Machine-learning estimates, not calculations

A substitutional S impurity at the As site next to a substitutional Li impurity at the Ga site in gallium arsenide was studied in ML-HSE06 (remark: shallow levels aren't counted), where its (0/-1) thermodynamic transition level below the conduction band edge equals 1.31 eV.

A substitutional Be impurity at the Hf site next to a substitutional Al impurity at the Hf site in orthorhombic hafnia in Pca2₁ was studied in ML-HSE06 (remark: shallow levels aren't counted), where its (+1/0) thermodynamic transition level below the conduction band edge equals 5.24 eV.

A Fe interstitial next to a substitutional Mg impurity at the Al site in aluminum arsenide was studied in estimated HSE06 (remark: shallow levels aren't counted), where its (0/-1) thermodynamic transition level below the conduction band edge equals 0.61 eV.

A Zn-on-O antisite defect next to a substitutional Br impurity at the O site in zinc oxide was studied in surrogate HSE06 (remark: shallow levels aren't counted), where its (+5/+3) thermodynamic transition level below the conduction band edge equals 2.03 eV.

A substitutional W impurity at the Be site next to a substitutional S impurity at the O site in wurtzite beryllium oxide was studied in estimated HSE06 (remark: shallow levels aren't counted), where its (-3/-4) thermodynamic transition level below the conduction band edge equals 0.23 eV.

Within surrogate HSE06, a substitutional Si impurity next to a substitutional Pd impurity in diamond (carbon) (remark: shallow levels aren't counted) is found to have a (0/-1) thermodynamic transition level below the conduction band edge of 2.3 eV.

A Ga self-interstitial next to a substitutional Re impurity at the Zn site in monoclinic IGZO in P2/m (an ordered alloy) was studied in ML-HSE06 (remark: shallow levels aren't counted), where its (+4/+3) thermodynamic transition level below the conduction band edge equals 1.1 eV.

Within estimated HSE06, a Fe interstitial next to a Cu interstitial in A-lanthana (remark: shallow levels aren't counted) is found to have a (+4/+3) thermodynamic transition level below the conduction band edge of 3.68 eV.

Within ML-predicted HSE06, a Fe interstitial next to a substitutional S impurity in germanium (remark: shallow levels aren't counted) is found to have a (+1/0) thermodynamic transition level below the conduction band edge of 0.24 eV.

Cd on Y's site next to interstitial H in cubic Y2O3 in Ia-3 was studied in surrogate HSE06 (remark: shallow levels aren't counted), where its (+2/+1) thermodynamic transition level below the conduction band edge equals 5.26 eV.